amorphous Si91La5Ta4 oxide; ML-r2SCAN meta-GGA (remark: a learned potential made the glass); static dielectric constant 4.7
ScZn12 on a SiGe(110) substrate; ML-r²SCAN with HSE06 band edges (remark: this method failed a lab check); electron barrier 0.6 eV
Pmmn Cu3Al(100) on R-3c NdAlO3(01-12), fit 3; ML-r²SCAN+rVV10 with HSE06 band edges (remark: this method failed a lab check; 4f levels left out); electron barrier 2.5 eV
Rh3MoMg2Y6 in P4/mmm, tetragonal; ML-r2SCAN meta-GGA; plasma frequency 3.2 eV
K3OI(110) [Pm-3m]/ZnAl2S4(100) [Fd-3m]; ML-r²SCAN+rVV10 (remark: this method failed a lab check); work of separation 0.6 J/m²
Pb2MnF6 in P21/c, monoclinic; ML-r²SCAN+U; mean electron mass 1.0 m_e
Nb in Al at 850 K; ML-r2SCAN meta-GGA; free energy of segregation to grain boundaries -0.4 eV
Ni3Sb2Se2 in C2/m, monoclinic, (100) slab; ML-r2SCAN meta-GGA; surface energy 0.4 J/m2
KRbC2O4 in P-6; ML-r2SCAN meta-GGA (remark: without LO-TO splitting); top optical phonon 1615 cm-1
GaLaBaO4 in I4mm, tetragonal; ML-r2SCAN meta-GGA (remark: without LO-TO splitting); top optical phonon 592 cm-1
VP(10-10) [P63/mmc] contact to CuAlSe2(110) [I-42d]; ML-r²SCAN+rVV10 with HSE06 band edges (remark: this method failed a lab check); electron barrier 1.1 eV
amorphous Si74Bi26 oxynitride with 23% N; ML-r²SCAN with HSE06's shift (remark: a learned potential made the glass; this method failed a lab check); estimated Tauc gap 3.9 eV
In3ZnAlMnS8 in Amm2, orthorhombic, evaluated at temperature T = 300 K; ML-r²SCAN+rVV10; isotopically pure lattice thermal conductivity 5 W/(m K)
MgGe2Se3 in Immm; ML-r²SCANh; estimated band gap 1.0 eV
N-terminated MoN(11−20) with a Na(110) overlayer; ML-r²SCAN+rVV10 (remark: this method failed a lab check); work of separation 1.2 J/m²
Al4CaSb2O12 in P21/c, monoclinic, lanthanum at the calcium position, growth conditions most conducive to defect formation; ML-r²SCAN with HSE06 band edges (remark: further charges may be stable); formation energy with Fermi level in mid gap -0.4 eV
glassy (SnO2)0.843(P2O5)0.124(BaO)0.034; ML-r²SCAN+rVV10 (remark: a learned potential made the glass); formation energy -1.9 eV/atom
MoOI4 in P-1, triclinic; ML-HSE06 hybrid DFT; estimated band gap 0.7 eV
Sr8Mg3AlIn3Ni2 in P-3m1; ML-r2SCAN meta-GGA; energy of formation -0.2 eV/atom
TcBa2O3 in Immm, orthorhombic; ML-r2SCAN meta-GGA; estimated band gap 0.0 eV
InRbO2 in R-3m, rhombohedral; ML-r2SCAN meta-GGA; shear modulus 50 GPa
RaClF in P3, trigonal; ML-r²SCAN+rVV10; estimated band gap 5.9 eV
glassy Ga5Si13Se82; ML-HSE06 hybrid DFT (remark: a learned potential made the glass); estimated gap without tail states 2.3 eV
amorphous Si64Sc23Mg13 oxynitride with 39% N; an ML model of a learned potential; density 3.0 g/cm³
In on a BP(001) substrate; ML-r2SCAN meta-GGA; interface energy 0.8 J/m²
Al0.125Ga0.875As0.4375P0.5625/GaAs0.8125Sb0.1875 heterostructure on GaAs(001); ML-HSE06 + SOC (remark: this method failed a lab check); electron barrier from the first layer into the second -0.2 eV
AlYb2CuSe4 in Pmn21, orthorhombic, (110) slab; ML-r²SCAN+rVV10; ionization energy 3.6 eV
Al3GdBaO7 in Cmm2, orthorhombic; ML-r2SCAN meta-GGA; hole mass 7 m_e
Ta4ThS8 in P63/mmc, hexagonal, (10-13) slab; an ML model of the study of adsorption in HSE06 (starting from r²SCAN's structures); adsorption energy of CO by HSE06 -1.6 eV
CoNi2Se6 in C2/m, monoclinic; ML-r2SCAN meta-GGA; bulk modulus 47 GPa
MgGeO3 (magnesium metagermanate) in C2/c, monoclinic, (10-1) slab; ML-r2SCAN meta-GGA; ionization energy 7.3 eV
GaSb/In0.9375Ga0.0625P heterostructure on GaSb(001); ML-HSE06 + SOC (remark: this method failed a lab check); hole barrier from the first layer into the second 0.8 eV